Zr2Ga on H-terminated diamond(110); ML-r2SCAN with HSE06 band edges (remark: this method failed a lab check); electron barrier: 4.8 eV
CaBeAlSiAs [P3m1, #156], neutral aluminum-site vacancy (V_Al), Al-rich conditions; ML-r2SCAN+rVV10; defect formation energy: 2.0 eV
Rb2HfW3O12 [R-3m, #166]; ML-r2SCAN meta-GGA; mean electron mass: 1.4 m_e
Y2S2(S2) [C2/m]; ML-r2SCANh; electronic permittivity: 5.7
Al4C2OS [I-4, #82], magnesium atom occupying an aluminum lattice site (Mg_Al), in the growth regime where the defect forms most readily; ML-r2SCAN with HSE06 band edges (remark: further charges may be stable); formation energy with Fermi level in mid gap: 2.9 eV
Sr2Pt4SiGe3 [P-4m2, #115]; ML-r2SCAN meta-GGA; predicted band gap: 0.0 eV
Zn5Ga6In [Immm]; ML-r2SCAN meta-GGA; energy of formation: 0.1 eV/atom
Ba8MgSn7O16(101) surface [Cm, #8], from the bulk band edges; ML-r2SCAN meta-GGA; ionization energy: 3.4 eV
KMgIrH6 [P3m1, #156]; ML-r2SCAN+rVV10; shear modulus: 20 GPa
LaSn2B2 [I4/mmm], (101) surface; ML-r2SCAN meta-GGA; work function: 3.6 eV
LaNi3Pd2 [P6/mmm, #191], pair of Pd_La and La_Pd antisite defects, charge: 0; ML-r2SCAN meta-GGA; energy to exchange two nearby atoms: 3.5 eV
PrMg3 [Pnma, #62]; ML-r2SCAN meta-GGA; phonon-limited resistivity at 300 K: 63 μΩ cm
amorphous Si65La24B11 oxynitride with 12% N; ML-r2SCAN meta-GGA (remark: a learned potential made the glass); static dielectric constant: 9
CuZn2GaTe4(010) surface [Pc, #7]; ML-r2SCAN+rVV10; surface energy: 0.4 J/m2
amorphous Ni64Bi24Nb12 oxide; ML-r2SCAN with HSE06's shift (remark: a learned potential made the glass; this method failed a lab check); predicted Tauc gap: 3.5 eV
TiTa6Re5 [Cmmm, #65], neutral titanium-site vacancy (V_Ti), Ti-rich conditions; ML-r2SCAN meta-GGA; defect formation energy: 3.5 eV
Ba0.5Pb0.5SnO3–potassium tantalate heterointerface, pseudomorphic on KTaO3(001); an ML model of a dielectric-dependent hybrid+SOC (remark: this method failed a lab check); electron barrier from the first layer into the second: 0.2 eV
Ce2ZrO6 [Immm, #71]; ML-r2SCAN meta-GGA; mean electron mass: 10 m_e
Ti2NP [P63/mmc, #194]; ML-r2SCAN meta-GGA; shear modulus: 144 GPa
Ti2Pd3/AlGaN2(0001); ML-r2SCAN with HSE06 band edges (remark: this method failed a lab check); electron barrier: 1.3 eV
Y6MoO12 [Cm, #8], molybdenum antisite on the yttrium site (Mo_Y); ML-r2SCAN with HSE06 band edges (remark: further charges may be stable); transition level above valence band (+1/0): 3.0 eV
V2Co5CuGe4W [Pmma, #51]; ML-r2SCAN meta-GGA; plasma frequency: 2.3 eV
Y6S5(001) surface [C2/m, #12]; ML-r2SCAN meta-GGA; work function: 3.6 eV
MnHfSnO6 [P42nm, #102], arsenic atom occupying an oxygen lattice site (As_O); ML-r2SCAN with HSE06 band edges (remark: further charges may be stable); transition level above valence band (+1/0): 2.0 eV